ML-DFT-r2SCAN predicts that Li2Pb4O9 in C2 has a me* of 0.28 mₑ.
ML-r2SCAN+rVV10 predicts that ZrSe4 in No. 4 has a me* of 0.5 mₑ.
ML-r2SCAN+rVV10 predicts that AlSmSF4 in No. 2 has a me* of 1.1 mₑ.
ML-DFT-r2SCAN predicts that Tl7FrF12 in No. 10 has a me* of 1.3 mₑ.
ML-DFT-r2SCAN gives UPd3Tl2S6 in No. 69 a me* of 1.4 mₑ.
ML-DFT-r2SCAN predicts that TlNb3Gd9LaO20 in No. 8 has a me* of 6 mₑ.
ML-DFT-r2SCAN gives SnCa2SrTe4 in No. 25 a me* of 0.25 mₑ.
ML-r2SCAN+rVV10 gives Sr5Y2AlB3O14 in P21/c a me* of 0.6 mₑ.
ML-r2SCAN, without spin-orbit coupling, over all directions gives AsH4AlGeO4 in I-4 a me* of 0.6 mₑ.
ML-DFT-r2SCAN gives Zn5I2O12 in No. 201 a me* of 0.3 mₑ.
ML-r2SCAN+rVV10 gives IBr3 in No. 2 a me* of 1.3 mₑ.
ML-DFT-r2SCAN gives Ir2Ra3O9 in No. 167 a me* of 9 mₑ.
ML-r2SCAN+rVV10 predicts that K4I3F in No. 65 has a me* of 0.4 mₑ.
ML-r2SCAN+rVV10 gives C7H4CuNO5 in No. 14 a me* of 13 mₑ.
ML-DFT-r2SCAN predicts that Ta2CdO6 in No. 150 has a me* of 1.8 mₑ.
ML-r2SCAN+rVV10 gives ordered SnTe0.5Se1.5 in No. 12 a me* of 0.4 mₑ.
ML-r2SCAN+U gives FeIn2Tl3O9 in No. 217 a me* of 0.19 mₑ.
ML-r2SCAN+rVV10 predicts that In2H3Pb3Se3Br3Cl8 in No. 12 has a me* of 1.0 mₑ.
ML-DFT-r2SCAN gives Na4Sr2SiP4 in Cc a me* of 0.4 mₑ.
ML-DFT-r2SCAN predicts that NbRhO4 in No. 4 has a me* of 1.7 mₑ.
ML-DFT-r2SCAN gives RhNaGeO4 in No. 91 a me* of 1.3 mₑ.
ML-r2SCAN+U predicts that CrNb2SO11 in No. 19 has a me* of 5 mₑ.
ML-DFT-r2SCAN gives Ba4As2Se in No. 9 a me* of 0.7 mₑ.
ML-DFT-r2SCAN gives Al4Si13O32 in No. 1 a me* of 0.6 mₑ.